Estimates, from a fitted model

Columns: ML-estimated Young's modulus [GPa]; ML-estimated highest phonon frequency [cm⁻¹]; ML-estimated isotropic shear modulus [GPa]; ML-estimated bulk modulus [gigapascals]
Pt(HO)2: 69, 2575, 26.8, 72
PrAsS4: 47.6, 439, 18.8, 40.7
Hf0.94Ti0.06ZrAuN: 214, 495, 83, 191
W3B2 (Pnma): 485, 631, 196, 371
Eu₁₁Si₁₀Ca₂ (C2/m, No. 12): 72, 304, 30.0, 45.3
Yb₂Er₂Ge₆Ru₂O₂₁: 153, 921, 57, 140
Zr0.45Al0.55N: 397, 656, 164, 211
In₅Ag₆: 56, 162, 19.2, 68
PtMoAl: 223, 355, 83, 221
AuDyC₂ (P4/nmm, No. 129): 131, 1461, 52, 126
ScCoSe2: 96, 272, 37.0, 67
VTiHo: 76, 250, 29.0, 72
Ce₄Yb₆Ca₃O₁₈: 166, 639, 64, 129
Ta₀.₄₅Ti₀.₅₅B₂: 603, 885, 263, 273
Nb₂Ti₃S₃N₂: 198, 553, 79, 130
Fe₀.₇₆Co₀.₂₄Pt: 221, 243, 85, 218
BiZn₃As: 56, 216, 21.8, 56
Fe₄ZnSrC₃: 172, 805, 67, 134
Ba₃ScSe₆Y: 66, 263, 26.0, 45.5
Nd₂P₂Pd: 118, 291, 45.3, 96
Ni₃Gd₇: 48.6, 166, 18.2, 45.7
Mg₂Lu (P6₃/mmc, No. 194): 66, 246, 26.8, 48.4
Hf₀.₁V₀.₉C: 438, 752, 190, 270
Zr2AlO: 200, 507, 79, 148